Estimated by a model fitted to DFT

Task: estimate the ML-predicted r²SCAN+rVV10 result for the WN (10$\bar{1}$0) [P$\bar{6}$m2]/Ag$_3$Sn (001) [Pmmn] interface.
Answer: ideal work of separation (W$_{sep}$) 1.1 J/m^2

Task: estimate the ML-predicted r²SCAN+rVV10 result for the ScB$_2$ (11$\bar{2}$0) [P6/mmm]/SrBi$_2$Ta$_2$O$_9$ (100) [Cmc2$_1$] interface (remark: this method failed a lab check: work of separation).
Answer: ideal work of separation (W$_{sep}$) 3.5 J/m^2

Task: estimate the ML-predicted r²SCAN+rVV10 result for the Al (110) [Fm$\bar{3}$m]/Ag$_5$SbS$_4$ (010) [Cmc2$_1$] interface (remark: this method failed a lab check: work of separation).
Answer: ideal work of separation (W$_{sep}$) 1.4 J/m^2

Task: estimate the ML-predicted r²SCAN+rVV10 result for Im-3m V(100) on Fm-3m RbF(100) (remark: this method failed a lab check: work of separation).
Answer: ideal work of separation (W$_{sep}$) 0.5 J/m^2

Task: estimate the ML-predicted r²SCAN+rVV10 result for the Yb (100) [Fm$\bar{3}$m]/TaNi$_3$ (001) [Pmmn] interface.
Answer: ideal work of separation (W$_{sep}$) 3 J/m^2

Q: What does ML-predicted r²SCAN+rVV10 give for a Re (0001) coating on Ru-terminated caesium chloride-structured RuSi (111) (remark: this method has passed no lab check, and failed one on pairs that react)?
A: The separation work is 4.2 J/m^2.

Task: estimate the ML-predicted r²SCAN+rVV10 result for the MoN (10$\bar{1}$0) [P6$_3$mc]/KH (100) [Fm$\bar{3}$m] interface (remark: this method failed a lab check: work of separation).
Answer: ideal work of separation (W$_{sep}$) 1 J/m^2

Task: estimate the ML-predicted r²SCAN+rVV10 result for the Fe$_4$N (100) [Pm$\bar{3}$m]/LaMg (100) [Pm$\bar{3}$m] interface.
Answer: ideal work of separation (W$_{sep}$) 2.6 J/m^2

Q: What does ML-predicted r²SCAN+rVV10 give for the VB (010) [Cmcm]/RbCaF$_3$ (100) [Pm$\bar{3}$m] interface (remark: this method failed a lab check: work of separation)?
A: The ideal work of separation (W$_{sep}$) is 0.8 J/m^2.

Task: estimate the ML-predicted r²SCAN+rVV10 result for the SrGa$_4$ (112) [I4/mmm]/Ti$_2$C (100) [Fd$\bar{3}$m] interface.
Answer: ideal work of separation (W$_{sep}$) 2.4 J/m^2

Q: What does ML-predicted r²SCAN+rVV10 give for the Ta$_5$Si$_3$ (110) [I4/mcm]/TiCoSb (110) [F$\bar{4}$3m] interface (remark: this method failed a lab check: work of separation)?
A: The ideal work of separation (W$_{sep}$) is 3.2 J/m^2.

Task: estimate the ML-predicted r²SCAN+rVV10 result for the MgAu (111) [Pm$\bar{3}$m]/PbBi$_2$S$_4$ (001) [Pnma] interface (remark: this method failed a lab check: work of separation).
Answer: ideal work of separation (W$_{sep}$) 1.1 J/m^2

Task: estimate the ML-predicted r²SCAN+rVV10 result for the TaRu (101) [P4/mmm]/Au (110) [Fm$\bar{3}$m] interface.
Answer: ideal work of separation (W$_{sep}$) 3.3 J/m^2

Task: estimate the ML-predicted r²SCAN+rVV10 result for the Ru (0001) [P6$_3$/mmc]/PtSn$_2$ (110) [Fm$\bar{3}$m] interface.
Answer: ideal work of separation (W$_{sep}$) 2.9 J/m^2

Q: What does ML-predicted r²SCAN+rVV10 give for the TlInTe$_2$ (110) [I4/mcm]/CdS (110) [F$\bar{4}$3m] interface?
A: The ideal work of separation (W$_{sep}$) is 0.7 J/m^2.

Q: What does ML-predicted r²SCAN+rVV10 give for the MoN (10$\bar{1}$0) [P6$_3$mc]/Tc (0001) [P6$_3$/mmc] interface?
A: The ideal work of separation (W$_{sep}$) is 4.1 J/m^2.